Machine-learning estimates for materials that may not exist.

ML-r²SCAN+rVV10 with HSE06 band edges run on monolayer GaSe on Nb2CS2 (remark: this method failed a lab check) finished: electron Schottky barrier = 2.23 eV
ML-r²SCAN+rVV10 with HSE06 band edges run on Tl(10-10)/1L-HfS2 (remark: this method failed a lab check) finished: electron Schottky barrier = 0.24 eV
ML-r²SCAN+rVV10 with HSE06 band edges run on PtTe/1L-ZrS2 (remark: this method failed a lab check) finished: electron Schottky barrier = 0.29 eV
ML-r²SCAN+rVV10 with HSE06 band edges run on AuIn2(111)/1L-GeSe (remark: this method failed a lab check) finished: electron Schottky barrier = 0.81 eV
ML-r²SCAN+rVV10 with HSE06 band edges run on WSi2(110)/1L-SnSe (remark: this method failed a lab check) finished: electron Schottky barrier = 0.58 eV
ML-r²SCAN+rVV10 with HSE06 band edges run on TaN(100)/1L-PdS2 (remark: this method failed a lab check) finished: electron Schottky barrier = 0.97 eV
ML-r²SCAN+rVV10 with HSE06 band edges run on As(0001)/1L-HfS2 (remark: this method failed a lab check) finished: electron Schottky barrier = 0.24 eV
ML-r²SCAN+rVV10 with HSE06 band edges run on HfTe2/1L-WS2 (remark: this method failed a lab check) finished: electron Schottky barrier = 1.06 eV